| compound | theory | remark | valence band offset (film relative to the substrate) [eV] |
|---|---|---|---|
| orthorhombic Sr$_3$P$_4$(110) covered by orthorhombic As$_2$O$_5$(100) | ML-r2SCAN+rVV10 with HSE06 band edges | - | -3.37 |
| P4mm BaTiO3(100) on P-4m2 HgCdTe2(100) [zincblende (110)] | ML-r2SCAN+rVV10 with HSE06 band edges | - | -2.53 |
| orthorhombic Sb$_2$S$_3$(100) covered by tetragonal HgCdTe$_2$(100) [zincblende (110)] | ML-r2SCAN+rVV10 with HSE06 band edges | - | 0.73 |
| tetragonal NiSi$_3$P$_4$(100) covered by orthorhombic GeS(001) | ML-r2SCAN+rVV10 with HSE06 band edges | - | -0.23 |
| orthorhombic LaInO$_3$(100) covered by rhombohedral AlF$_3$(01$\bar{1}$2) | ML-r2SCAN+rVV10 with HSE06 band edges | - | -3.41 |
| F-43m InP(100) on F-43m AgI(110) | ML-r2SCAN+rVV10 with HSE06 band edges | - | 0.18 |
| trigonal GeO$_2$(10$\bar{1}$1) covered by rhombohedral SnSb$_2$Te$_4$(0001) | ML-r2SCAN+rVV10 with HSE06 band edges | - | 3.94 |
| F-43m ZnS(110) on R-3m RbDyO2(10-11) | ML-r2SCAN+rVV10 with HSE06 band edges | 4f levels left out | 0.41 |
| tetragonal Mg$_2$NF(100) covered by orthorhombic BiNbO$_4$(010) | ML-r2SCAN+rVV10 with HSE06 band edges | - | -1.70 |
| orthorhombic Ag$_2$SiO$_3$(001) covered by trigonal SnS$_2$(0001) | ML-r2SCAN+rVV10 with HSE06 band edges | - | -1.17 |
| rhombohedral RbNdSe$_2$(0001) covered by orthorhombic Ca$_2$Ge(100) | ML-r2SCAN+rVV10 with HSE06 band edges | 4f levels left out | 2.46 |
| rhombohedral CaCO$_3$(10$\bar{1}$1) covered by tetragonal CaMoO$_4$(001) | ML-r2SCAN+rVV10 with HSE06 band edges | - | -0.85 |
| F-43m CdSe(111)A on Fm-3m RbBr(100) | ML-r2SCAN+rVV10 with HSE06 band edges | - | 1.89 |
| cubic Si(100) covered by cubic Be$_2$C(111) | ML-r2SCAN+rVV10 with HSE06 band edges | - | -0.21 |
| tetragonal GeO$_2$(101) covered by orthorhombic BiNbO$_4$(110) | ML-r2SCAN+rVV10 with HSE06 band edges | - | -0.16 |
| orthorhombic LaFeO$_3$(001) covered by cubic PbTe(100), coincidence cell 2 | ML-r2SCAN+rVV10 with HSE06 band edges | - | 2.09 |
| orthorhombic Sr$_2$Nb$_2$O$_7$(010) covered by InSe(0001) [P6$_3$/mmc], coincidence cell 2 | ML-r2SCAN+rVV10 with HSE06 band edges | - | 1.84 |
| orthorhombic CoAsS(010) covered by tetragonal Ba$_2$TiSi$_2$O$_8$(100) | ML-r2SCAN+rVV10 with HSE06 band edges | - | -2.83 |
| tetragonal ZnP$_2$(001) covered by monoclinic TaON(11$\bar{1}$) | ML-r2SCAN+rVV10 with HSE06 band edges | - | -1.73 |
| cubic Y$_3$Al$_5$O$_{12}$(110) covered by orthorhombic RbO(001) | ML-r2SCAN+rVV10 with HSE06 band edges | - | 2.30 |
| P63/mmc MoTe2(0001) on P42/mmc PtS(100), fit 3 | ML-r2SCAN+rVV10 with HSE06 band edges | - | -0.33 |
| tetragonal Si$_3$Ge(210) [diamond structure (310)] covered by tetragonal Ag$_2$ZnSnS$_4$(001) | ML-r2SCAN+rVV10 with HSE06 band edges | - | -0.59 |
| rhombohedral TeO$_3$(01$\bar{1}$2) covered by trigonal Pr$_2$O$_2$Se(0001) | ML-r2SCAN+rVV10 with HSE06 band edges | 4f levels left out | 2.82 |
| rhombohedral MgCO$_3$(10$\bar{1}$4) covered by cubic MgS(100) | ML-r2SCAN+rVV10 with HSE06 band edges | - | 2.76 |